A machine-learned model estimated all of the following values to approximate the stated functional; they are not calculations or measurements. Some random noise has been added.

Within surrogate r2SCAN+rVV10, the work of separation after relaxation for an overlayer of Fe(110) on MnP-structured NiGe(011) with an amount of O equivalent to 0.37 ML at the buried interface (remark: this method has passed no lab check, and failed one on pairs that react) comes to 1.73 J/m².
For the relaxed separation energy per unit area for TiAl(101)/X1 oxyorthosilicate-structured La2SiO5(-101) with 12.4 atoms/nm² of Ti between film and substrate (remark: this method failed a lab check: a work of adhesion's change between two substrates), the surrogate r2SCAN+rVV10 value is about 1.79 J/m².
As for the Ni(001)/rock salt-structured SrO(001) stack with an amount of F equivalent to 0.44 ML between the layers (remark: this method failed a lab check: a work of adhesion's change between two substrates), the relaxed adhesion energy (work per area to split the interface, minimized over which surface keeps the impurity) with surrogate r2SCAN+rVV10 comes out at 1.2 J/m².
With exchange and correlation described by surrogate r2SCAN+rVV10, the separation energy per unit area (after relaxation, impurity kept on the side that minimizes the energy) for the W(110)/niobium monoxide-structured NbO(110) interface after the addition of 14.0 atoms/nm² of Cl (remark: this method has passed no lab check, and failed one on pairs that react) is 1.8 J/m².
Q: What is the surrogate r2SCAN+rVV10 work of adhesion (energy per area to part the interface into relaxed surfaces, leaving the impurity where the energy is lower) for β-YF3-structured YF3(010) coated with Nb(110), with S at 0.50 monolayer coverage at the boundary (remark: this method failed a lab check: a work of adhesion's change between two substrates)? A: 0.4 J/m².
Going by surrogate r2SCAN, the relaxed adhesion energy (work per area to split the interface, minimized over which surface keeps the impurity) for a film of Ga(010) on fluorite-structured NiSi2(110) with an amount of Cl equivalent to 0.62 ML at the interface (remark: not checked against measurements) should be 0.7 J/m².
